Calculated results with some random noise added

compound	symmetry	system	method	remark	result
gallium nitride (GaN)	-	V$_{\mathrm{Ga}}$-F$_{\mathrm{i}}$ pair	approximate HSE06 hybrid DFT	v_Ga–F_i can rearrange into a lower defect; F_i can rearrange into a lower defect	pair binding energy for (V$_{\mathrm{Ga}}$-F$_{\mathrm{i}}$)$^{-}$ formed from V$_{\mathrm{Ga}}^{0}$ + F$_{\mathrm{i}}^{-}$ (energy cost of separating the pair) 2.48 eV
α-Al2O3	R-3c	La on Al's site next to Zn on Al's site	approximate HSE06 hybrid DFT	-	pair binding energy for (La$_{\mathrm{Al}}$-Zn$_{\mathrm{Al}}$)$^{+}$ formed from La$_{\mathrm{Al}}^{+}$ + Zn$_{\mathrm{Al}}^{0}$ (energy cost of separating the pair) 0.71 eV
β-Si3N4	P63/m	P on Si's site next to P on Si's site	approximate HSE06 hybrid DFT	-	pair binding energy for E$_{F}$ at the VBM (energy cost of separating the pair) -0.56 eV
α-quartz silica	P3$_{2}$21, #154	N$_{\mathrm{O}}$-F$_{\mathrm{i}}$ pair	approximate HSE06 hybrid DFT	N_O–F_i can rearrange into a lower defect; F_i can rearrange into a lower defect	pair binding energy for (N$_{\mathrm{O}}$-F$_{\mathrm{i}}$)$^{-}$ formed from N$_{\mathrm{O}}^{0}$ + F$_{\mathrm{i}}^{-}$ (energy cost of separating the pair) 0.67 eV
polar orthorhombic hafnium oxide	Pca2$_{1}$, #29	Mg$_{\mathrm{Hf}}$-Sr$_{\mathrm{Hf}}$ pair	approximate HSE06 hybrid DFT	the host may rearrange around Mg_Hf–Sr_Hf(0); the host may rearrange around Mg_Hf(0)	pair binding energy for (Mg$_{\mathrm{Hf}}$-Sr$_{\mathrm{Hf}}$)$^{0}$ formed from Mg$_{\mathrm{Hf}}^{0}$ + Sr$_{\mathrm{Hf}}^{0}$ (energy cost of separating the pair) 1.44 eV
beta-gallium oxide	-	Hf$_{\mathrm{Ga}}$-Hf$_{\mathrm{Ga}}$ pair	approximate HSE06 hybrid DFT	-	pair binding energy for E$_{F}$ at the CBM (energy cost of separating the pair) 0.05 eV
4H-silicon carbide	-	P$_{\mathrm{Si}}$-Sc$_{\mathrm{Si}}$ pair	approximate HSE06 hybrid DFT	-	pair binding energy for (P$_{\mathrm{Si}}$-Sc$_{\mathrm{Si}}$)$^{0}$ formed from P$_{\mathrm{Si}}^{+}$ + Sc$_{\mathrm{Si}}^{-}$ (energy cost of separating the pair) 0.63 eV
HZO (HfZrO$_{4}$)	Pc, #7	Al$_{\mathrm{Hf}}$-Ta$_{\mathrm{Hf}}$ pair, alloy with ordered site occupancy	approximate HSE06 hybrid DFT	some electrons of Al_Hf–Ta_Hf(-4) may be the host's own; Al_Hf–Ta_Hf(-4) may not be converged; some electrons of Ta_Hf(-3) may be the host's own	pair binding energy for (Al$_{\mathrm{Hf}}$-Ta$_{\mathrm{Hf}}$)$^{4-}$ formed from Al$_{\mathrm{Hf}}^{-}$ + Ta$_{\mathrm{Hf}}^{3-}$ (energy cost of separating the pair) -0.84 eV